Machine-learning estimates, not calculations

the interface between Ag(001) and NaCl(001) was studied in estimated r2SCAN+rVV10 (remark: this method failed a lab check: a work of adhesion's change between two substrates), where its interface separation energy equals 0.39 J/m^2. Sr₂Ta₂O₇(010) [Cmcm] covered by CoGe₂(110) [Cmce] was studied in estimated r2SCAN+rVV10 (remark: this method failed a lab check: work of separation), where its work of separation per unit area equals 0.74 J/m^2. Within estimated r2SCAN+rVV10, Cu₃Al(021) [Pmmn] covered by NbRu(110) [P4/mmm] is found to have a work of separation per unit area of 3.95 J/m^2. Pm-3m ScPd3(111) on P63/mmc Ru(10-11) was studied in estimated r2SCAN+rVV10, where its work of separation per unit area equals 4.35 J/m^2. Within estimated r2SCAN+rVV10, BN(0001) [P6₃/mmc] covered by Nb₃Te₄(101̄0) [P6₃/m] (remark: this method failed a lab check: work of separation) is found to have a work of separation per unit area of 0.45 J/m^2. Within estimated r2SCAN+rVV10, MoO₂(100) [P4₂/mnm] covered by Ca(111) [Fm3̄m] is found to have a work of separation per unit area of 2.94 J/m^2. Within estimated r2SCAN+rVV10, Fm-3m Au(111) on R-3m PdCoO2(0001) is found to have a work of separation per unit area of 3.57 J/m^2. CdCl₂(0001) [R3̄m] covered by ZnO(101̄0) [P6₃mc] was studied in estimated r2SCAN+rVV10, where its work of separation per unit area equals 0.33 J/m^2. Within estimated r2SCAN+rVV10, KHgF₃(100) [Pm3̄m] covered by Cu(111) [Fm3̄m] (remark: this method failed a lab check: work of separation) is found to have a work of separation per unit area of 2.22 J/m^2. Within estimated r2SCAN+rVV10, TbHg(111) [Pm3̄m] covered by TiAl₃(001) [I4/mmm] is found to have a work of separation per unit area of 2.62 J/m^2. Cu₂MgSiS₄(010) [Pmn2₁] covered by La₂O₂S(011̄1) [P3̄m1] was studied in estimated r2SCAN+rVV10, where its work of separation per unit area equals 0.45 J/m^2. InS(100) [Pnnm] covered by RbCl(110) [Fm3̄m] was studied in estimated r2SCAN+rVV10, where its work of separation per unit area equals 0.23 J/m^2. In₂O₃(100) [Ia3̄] covered by Pb(110) [Fm3̄m] was studied in estimated r2SCAN+rVV10 (remark: this method failed a lab check: work of separation), where its work of separation per unit area equals 1.75 J/m^2. Pm-3m TmAu(111) on Pnnm CaCl2(110) was studied in estimated r2SCAN+rVV10 (remark: this method failed a lab check: work of separation), where its work of separation per unit area equals 0.72 J/m^2. Within estimated r2SCAN+rVV10, ZnGa₂O₄(100) [Fd3̄m] covered by Cu₂HgSiTe₄(001) [I4̄2m] is found to have a work of separation per unit area of 0.96 J/m^2. Within estimated r2SCAN+rVV10, Ba₂BiSbO₆(0001) [R3̄] covered by BaAg₅(0001) [P6/mmm] (remark: this method failed a lab check: work of separation) is found to have a work of separation per unit area of 1.22 J/m^2. TiCoSb(110) [F4̄3m] covered by BaWO₄(001) [I4₁/a] was studied in estimated r2SCAN+rVV10, where its work of separation per unit area equals 0.82 J/m^2. Within estimated r2SCAN+rVV10, the interface between Sc(0001) and ZrSiO₄(101) (remark: this method failed a lab check: a work of adhesion's change between two substrates) is found to have an interface separation energy of 2.16 J/m^2. Within estimated r2SCAN+rVV10, Si₂N₂O(100) [Cmc2₁] covered by SmRh(111) [Pm3̄m] (remark: this method failed a lab check: work of separation) is found to have a work of separation per unit area of 3.29 J/m^2. ScAl₃(110) [Pm3̄m] covered by IrO₂(110) [P4₂/mnm] was studied in estimated r2SCAN+rVV10, where its work of separation per unit area equals 4.04 J/m^2. Within estimated r2SCAN+rVV10, Fm-3m Rh(100) on R-3m CdCN2(01-12) (remark: this method failed a lab check: work of separation) is found to have a work of separation per unit area of 1.64 J/m^2. Within estimated r2SCAN+rVV10, P6222 NbGe2(10-10) on Fm-3m Li2S(110) (remark: this method failed a lab check: work of separation) is found to have a work of separation per unit area of 0.94 J/m^2. 6H SiC(0001)A on P63/mmc LiO(0001) was studied in estimated r2SCAN+rVV10, where its work of separation per unit area equals 5.01 J/m^2. Within estimated r2SCAN+rVV10, V₃B₄(112) [Immm] covered by Nb(110) [Im3̄m] is found to have a work of separation per unit area of 5.2 J/m^2. Within estimated r2SCAN+rVV10, BaPdS₂(110) [Cmcm] covered by MgB₂(101̄1) [P6/mmm] (remark: this method failed a lab check: work of separation) is found to have a work of separation per unit area of 1.22 J/m^2. Ga(100) [Cmce] covered by Bi(0001) [R3̄m] was studied in estimated r2SCAN+rVV10, where its work of separation per unit area equals 0.64 J/m^2. LaTe(100) [Fm3̄m] covered by Nb₃Se₄(101̄0) [P6₃/m] was studied in estimated r2SCAN+rVV10, where its work of separation per unit area equals 1.03 J/m^2. NaCl(100) [Fm3̄m] covered by CuAl(001) [C2/m] was studied in estimated r2SCAN+rVV10 (remark: this method failed a lab check: work of separation), where its work of separation per unit area equals 0.48 J/m^2. Hf(101̄1) [P6₃/mmc] covered by Nb₂Se(100) [C2/m] was studied in estimated r2SCAN+rVV10, where its work of separation per unit area equals 2.92 J/m^2. Within estimated r2SCAN+rVV10, FeNi₃(110) [Pm3̄m] covered by DyH₂(110) [Fm3̄m] is found to have a work of separation per unit area of 3.06 J/m^2. Sr₄P₂O(110) [I4/mmm] covered by AlInN₂(110) [Pmc2₁] [wurtzite (10-10)] was studied in estimated r2SCAN+rVV10, where its work of separation per unit area equals 1.18 J/m^2. Within estimated r2SCAN+rVV10, Zn₂PN₃(100) [Cmc2₁] covered by InGaN₂(010) [Pmc2₁] [wurtzite (10-10)] is found to have a work of separation per unit area of 1.68 J/m^2.